{"compound": "ZnFeNiGa", "space_group": "F-43m", "method": "ML-r2SCAN meta-GGA", "d ln M/d ln V": 1.2}
{"compound": "CrNiS₄", "space_group": "Imm2", "method": "ML-r²SCAN+rVV10", "total magnetic moment per atom [μB/atom]": 0.00}
{"compound": "HfSnSi₂O₇", "space_group": "C2", "system": "Nb_Hf center", "method": "ML-DD-RSH-CAM", "remark": "further charges may be stable", "transition level ε(−1/0) measured down from the CBM [eV]": 1.7}
{"compound": "SrZrTe₂PdO₁₀", "space_group": "P2₁", "method": "ML-r2SCAN meta-GGA", "electron effective mass along c [m₀]": 2.8}